| crystal | space group | system | method | remark | result |
|---|---|---|---|---|---|
| Au1 Ga4 Yb1 | P4/mmm | - | ML-DFT (r2SCAN) | - | shear modulus 30.7 GPa |
| In₂AsP–Al₀.₅Ta₀.₅O₁.₂₂N₀.₅₂ interface | - | - | ML-r2SCAN with hybrid band edges | a learned potential made the glass; this method failed a lab check | electron barrier 2.07 eV |
| InS | Fm-3m | S migration by the interstitial mechanism, path: the easiest | ML-r2SCAN on a learned potential's paths | - | migration barrier 0.53 eV |
| a-Si₂₂.₈Al₁₂B₂.₆O₅₂.₆N₁₀ | - | - | ML-DFT (r2SCAN) | a learned potential made the glass | static dielectric constant 5.60 |
| InₓGa₁₋ₓSb (x = 0.625)/AlAs₁₋ₓSbₓ (x = 0.875) heterojunction on InAs(001) | - | - | ML-HSE06 + SOC | this method failed a lab check | hole barrier from the first layer into the second 0.72 eV |
| Ba5CuIn4O12 | Cmmm | (010) surface | ML-DFT (r2SCAN) | - | ionization potential 4.01 eV |
| a-Hf₁₈.₂Si₁₂.₉Mg₄.₉Al₁.₉O₄₆.₆N₁₅.₅ | - | - | ML-r2SCAN with HSE06's shift | a learned potential made the glass; this method failed a lab check | estimated Tauc gap 4.31 eV |
| zinc oxide (0001̄) contacted by Ti₃Pt₅ | - | - | ML-r2SCAN with HSE06 band edges | this method failed a lab check | electron barrier 0.36 eV |
| K2 Pd1 | I4/mmm | (001) surface | ML-DFT (r2SCAN) | - | surface energy 0.12 J/m² |
| trigonal silicon nitride (101̄0) grown on monoclinic lanthanum vanadate (010), fit 2 | - | - | ML-r2SCAN+rVV10 | this method failed a lab check | work of separation 2.15 J/m² |
| Tl4Cd3F10 | I4/mmm | - | ML-hybrid DFT (HSE06) | - | estimated band gap 4.94 eV |
| Cd1 Mg4 Se5 | I4̄m2 | (001) surface | ML-r2SCAN+rVV10 | - | surface energy 0.67 J/m² |
| Ca2 Li2 N1 P1 | P6̄2m | P-site vacancy (V_P) | ML-r2SCAN with HSE06 band edges | further charges may be stable | transition level above valence band (0/-1) 2.11 eV |
| Ag6 As2 Pt1 Y2 | Pm3̄m | - | ML-PBEsol + SOC | - | resistivity at 300 K 34.7 μΩ cm |
| Mn3 O7 Ti2 | Pbcn | - | ML-DD-r2SCANH | - | estimated band gap 3.31 eV |
| amorphous Si43Te38Se19 | - | - | ML-r2SCAN with HSE06's shift | a learned potential made the glass; this method failed a lab check | estimated Tauc gap 1.48 eV |
| Al1 Bi2 N2 Zr4 | Pca2₁ | - | ML-DFT (r2SCAN) | - | formation energy -1.05 eV per atom |
| a-Si:H (12 at.% H, 2.818 g/cm3) | - | - | ML-r2SCAN+rVV10 | a learned potential made the glass | Young's modulus 149 GPa |
| O8 Te1 W1 Zr1 | P2 | (101) surface | ML-DFT (r2SCAN) | - | surface energy 0.91 J/m² |
| Ir3Lu on amorphous SiO2 | - | - | ML-DFT (r2SCAN) | a learned potential made the glass; this method failed a lab check | effective work function 3.94 eV |
| Al3 Be2 I1 | P4/mmm | (111) surface | ML-RPBE | - | adsorption energy of OH by RPBE -1.01 eV |
| Mg8 O32 P8 Sn1 Sr3 | P3̄ | (022̄1) surface | ML-DFT (r2SCAN) | - | ionization potential 5.90 eV |
| crystalline Hf3TiN4 on amorphous HfSiO4 | - | - | ML-DFT (r2SCAN) | a learned potential made the glass; this method failed a lab check | effective work function 4.89 eV |
| InₓGa₁₋ₓSb (x = 0.1875)/InP₁₋ₓSbₓ (x = 0.3125) heterojunction on GaSb(110) | - | - | ML-HSE06 + SOC | this method failed a lab check | electron barrier from the first layer into the second -0.51 eV |